Surrogate-model predictions

ML-predicted r2SCAN+rVV10 gives monoclinic Ti8Se3(001) on top of rhombohedral PtCoO2(01-12) a work of separation per unit area of 3.54 J m-2.
ML-predicted r2SCAN+rVV10 predicts that tetragonal RuO2(100) on top of trigonal CaMg2N2(0001) (remark: this method failed a lab check: work of separation) has a work of separation per unit area of 1.53 J m-2.
ML-predicted r2SCAN+rVV10 gives P4/mmm FePt(100) on P6/mmm YSi2(10-11) a work of separation per unit area of 3.64 J m-2.
ML-predicted r2SCAN+rVV10 gives cubic VN(100) on top of monoclinic SrAl4O7(001) (remark: this method failed a lab check: work of separation) a work of separation per unit area of 1.46 J m-2.
ML-predicted r2SCAN+rVV10 predicts that cubic Cu3TaSe4(100) on top of orthorhombic FeP2(101) has a work of separation per unit area of 1.1 J m-2.
ML-predicted r2SCAN+rVV10 predicts that cubic NiSi2(110) on top of hexagonal YSi2(11-20) has a work of separation per unit area of 1.45 J m-2.
ML-predicted r2SCAN+rVV10 gives orthorhombic CaAg(111) on top of tetragonal V8N(110) a work of separation per unit area of 2.26 J m-2.
ML-predicted r2SCAN+rVV10 predicts that Cmcm SrSn(010) on Pnma Cr3C(001) has a work of separation per unit area of 2.13 J m-2.